Estimates, from a fitted model

For each compound: ML-estimated band gap [eV]; ML-estimated dielectric constant; ML-estimated high-frequency dielectric constant; ML-estimated average volume per atom [Å³]
NiSiTe0.9Se0.1 (P4/nmm): 0.59 20.4 16.1 18.5
Zn3FeF9: 4.6 7.7 2.29 11.7
Ge1 Na5 Sb3 (P2_1/c): 0.9 15.1 9.0 29
Cs0.99K0.01InSe2: 2.8 8.7 4.44 36
Sn1.02Si0.141Ge0.799S2.93Se0.1: 2.2 15.8 7.2 25
ScTa0.25Nb0.75O4: 4.6 25.5 4.80 11.5
CsSn0.3Ge0.7I3: 1.5 19.5 6.8 44
Al0.2In0.8Sb: 0.55 15.7 13.6 33